Estimates, from a fitted model

Columns: ML-estimated dielectric constant; ML-estimated characteristic Debye temperature [kelvins]; ML-estimated bulk modulus [GPa]
Sc0.14In0.86N | 13 400 131
Eu<sub>0.9</sub>Sr<sub>0.1</sub>F<sub>3</sub> (europium strontium fluoride) | 10 320 79
EuSr<sub>2</sub>SbO<sub>6</sub> | 18 405 134
ZrSnO<sub>4</sub> (zirconium tin oxide) | 17 551 199
SrSnGe<sub>3</sub>O<sub>9</sub> | 9 416 104
AlCsP<sub>3</sub>H<sub>5</sub>O<sub>12</sub> | 5.1 369 27.7
P63mc SiCo6O8 | 10 494 160
AgBSe<sub>2</sub> | 9 213 69
BaHN | 18 225 36.8
CsKZnO<sub>2</sub> (cesium potassium zinc oxide) | 11 239 44.6
P2<sub>1</sub>/c La<sub>2</sub>OS<sub>2</sub> | 19 287 81
BrCl | 4.0 128 7.5
Eu<sub>2</sub>S<sub>2</sub>O<sub>9</sub> | 9 373 75
V<sub>2</sub>GdNaH<sub>2</sub>O<sub>8</sub> | 10 371 66
K<sub>3</sub>P<sub>2</sub>H<sub>7</sub>Li<sub>4</sub>Se<sub>12</sub> | 7.2 174 14.5
CeSiTaO<sub>6</sub> | 23 447 133
Ba2Mg0.9Zn0.1WO6 | 19 411 135
Sn<sub>0.95</sub>Ga<sub>0.05</sub>Te (tin gallium telluride) | 140 197 37.0
NdSr<sub>4</sub>B<sub>3</sub>O<sub>10</sub> | 11 404 85
Bi0.2La0.8PO4 | 13 412 102
Sr3CaTi4O12 | 360 555 170
La<sub>2</sub>Sn<sub>3</sub>S<sub>6</sub> (lanthanum tin sulfide) | 35 247 51
EuScS3 | 18 303 77
YZn2B5O11 | 9 701 180